According to ML-r2SCAN+rVV10 with HSE06 band edges, the single-layer ZrNCl/1T-TaSe2 interface (remark: this method failed a lab check) has an Ec − EF at the interface of 0.43 eV.

According to ML-r2SCAN+rVV10 with HSE06 band edges, the single-layer Bi2Te3/In (001) interface (remark: this method failed a lab check) has an Ec − EF at the interface of -0.75 eV.

According to ML-r2SCAN+rVV10 with HSE06 band edges, monolayer MoSi2N4 on Sn(100) (remark: this method failed a lab check) has an Ec − EF at the interface of 0.44 eV.

According to ML-r2SCAN+rVV10 with HSE06 band edges, the single-layer MoSSe (Se side down)/Au (110) interface (remark: this method failed a lab check) has an Ec − EF at the interface of 0.74 eV.

At the ML-r2SCAN+rVV10 with HSE06 band edges level, the single-layer antimonene/HfTe2 interface (remark: this method failed a lab check) shows an Ec − EF at the interface of 1.39 eV.

At the ML-r2SCAN+rVV10 with HSE06 band edges level, the single-layer HfSe2/Al (100) interface (remark: this method failed a lab check) shows an Ec − EF at the interface of 0.26 eV.

At the ML-r2SCAN+rVV10 with HSE06 band edges level, monolayer WSe2 on TaC(100) (remark: this method failed a lab check) shows an Ec − EF at the interface of 0.33 eV.

At the ML-r2SCAN+rVV10 with HSE06 band edges level, monolayer antimonene on Pb(110) (remark: this method failed a lab check) shows an Ec − EF at the interface of 0.64 eV.